Estimates from a network trained on simulations for materials that may not exist (not first-principles results):

[ML-DFT (r2SCAN)] Ba2KCuTe2F2 [No. 115] (remark: without LO-TO splitting): highest zone-center phonon = 234 cm⁻¹
[ML-DFT (r2SCAN)] MgCu5Se2O9F6 [No. 15] (remark: without LO-TO splitting): highest zone-center phonon = 866 cm⁻¹
[ML-DFT (r2SCAN)] Zn3Sn3As2P4 [No. 122] (remark: without LO-TO splitting): highest zone-center phonon = 343 cm⁻¹
[ML-r²SCAN+U] MnGeF6 [No. 14] (remark: without LO-TO splitting): highest zone-center phonon = 663 cm⁻¹
[ML-DFT (r2SCAN)] Ba2MoH6 [No. 225] (remark: without LO-TO splitting): highest zone-center phonon = 1504 cm⁻¹
[ML-DFT (r2SCAN)] Mg2ZnP2 [Cmc21] (remark: without LO-TO splitting): highest zone-center phonon = 357 cm⁻¹
[ML-DFT (r2SCAN)] AgAlTeS [No. 24] (remark: without LO-TO splitting): highest zone-center phonon = 409 cm⁻¹
[ML-DFT (r2SCAN)] lithium aluminum diselenide (LiAlSe2) [No. 122] (remark: without LO-TO splitting): highest zone-center phonon = 394 cm⁻¹
[ML-DFT (r2SCAN)] SrCu2GeTe4 [No. 40] (remark: without LO-TO splitting): highest zone-center phonon = 228 cm⁻¹
[ML-r²SCAN+U] Cu2F5·2H2O [No. 15] (remark: without LO-TO splitting): highest zone-center phonon = 3768 cm⁻¹
[ML-DFT (r2SCAN)] K3Mg2NpS6 [No. 12] (remark: without LO-TO splitting): highest zone-center phonon = 332 cm⁻¹
[ML-r²SCAN+rVV10] FePd2O6 [No. 162] (remark: without LO-TO splitting): highest zone-center phonon = 586 cm⁻¹
[ML-r²SCANh] TbBi2O4Cl [No. 123] (remark: without LO-TO splitting): highest zone-center phonon = 548 cm⁻¹
[ML-r²SCAN+rVV10] caesium hexachloroplumbate(IV) (Cs2PbCl6) [No. 225] (remark: without LO-TO splitting): highest zone-center phonon = 272 cm⁻¹
[ML-DFT (r2SCAN)] Ca3IrAu2 [No. 187] (remark: without LO-TO splitting): highest zone-center phonon = 212 cm⁻¹
[ML-r²SCAN+U] SrGaH5 [C2/c] (remark: without LO-TO splitting): highest zone-center phonon = 1822 cm⁻¹
[ML-DFT (r2SCAN)] Dy6Ti2Zn3Os2 [No. 51] (remark: without LO-TO splitting): highest zone-center phonon = 253 cm⁻¹
[ML-DFT (r2SCAN)] Rb2CaMgZnF8 [No. 148] (remark: without LO-TO splitting): highest zone-center phonon = 520 cm⁻¹
[ML-r²SCAN+rVV10] Mg4MnSe5 [No. 12] (remark: without LO-TO splitting): highest zone-center phonon = 280 cm⁻¹
[ML-DFT (r2SCAN)] Mg4B6O12S [No. 217] (remark: without LO-TO splitting): highest zone-center phonon = 1088 cm⁻¹
[ML-r²SCAN+rVV10] KLa2CuSe4 [No. 63] (remark: without LO-TO splitting): highest zone-center phonon = 203 cm⁻¹
[ML-DFT (r2SCAN)] ZrMnRhSi [No. 216] (remark: without LO-TO splitting): highest zone-center phonon = 284 cm⁻¹
[ML-DFT (r2SCAN)] Sc2InB3 [P-3m1] (remark: without LO-TO splitting): highest zone-center phonon = 810 cm⁻¹
[ML-DFT (r2SCAN)] ZnAuF3 [No. 131] (remark: without LO-TO splitting): highest zone-center phonon = 499 cm⁻¹
[ML-r²SCAN+U+rVV10] MnBrF [No. 194] (remark: without LO-TO splitting): highest zone-center phonon = 357 cm⁻¹
[ML-DFT (r2SCAN)] Ag2WSe4 [I-42m] (remark: without LO-TO splitting): highest zone-center phonon = 284 cm⁻¹
[ML-DFT (r2SCAN)] rubidium tetrafluoridobromate(III) (RbBrF4) [No. 140] (remark: without LO-TO splitting): highest zone-center phonon = 534 cm⁻¹
[ML-DFT (r2SCAN)] CdZn7P16 [C2] (remark: without LO-TO splitting): highest zone-center phonon = 486 cm⁻¹
[ML-DFT (r2SCAN)] ordered Lu2Mg1.5Zn1.5O6 [No. 2] (remark: without LO-TO splitting): highest zone-center phonon = 642 cm⁻¹
[ML-r²SCAN+rVV10] Ca(SeHfN)2·4H2O [P3221] (remark: without LO-TO splitting): highest zone-center phonon = 3775 cm⁻¹
[ML-r²SCANh] KGd3O2NI3 [Fmmm] (remark: without LO-TO splitting): highest zone-center phonon = 673 cm⁻¹
[ML-DFT (r2SCAN)] NiAsF7 [Imma] (remark: without LO-TO splitting): highest zone-center phonon = 775 cm⁻¹